a-SiO2-B2O3-SrO-TiO2 (molar ratio 54.9:9.9:18.7:16.5) by ML-r²SCAN (remark: a learned potential made the glass) -> DC dielectric constant 7.10
amorphous In72Si21Ta7 oxide by ML-r²SCAN (remark: a learned potential made the glass) -> DC dielectric constant 13.8
a-Si0.49Al0.44B0.07O1.06N0.46 by ML-r²SCAN (remark: a learned potential made the glass) -> DC dielectric constant 7.03
a-Lu2O3-SiO2-ZrO2 (molar ratio 29:54.2:16.8) by ML-r²SCAN (remark: a learned potential made the glass) -> DC dielectric constant 10.7
a-Nb2O5-In2O3 (molar ratio 51:49) by ML-r²SCAN (remark: a learned potential made the glass) -> DC dielectric constant 19.9
amorphous Ga2O3/SiO2-doped SnO2 (8.7 mol% Ga2O3 and 4.3 mol% SiO2) by ML-r²SCAN (remark: a learned potential made the glass) -> DC dielectric constant 13.9
a-Se44Ti24Ge22Te10 by ML-r²SCAN (remark: a learned potential made the glass) -> DC dielectric constant 20.0
a-SnO2-ZnO-SiO2 (molar ratio 52:24:24) by ML-r²SCAN (remark: a learned potential made the glass) -> DC dielectric constant 11.6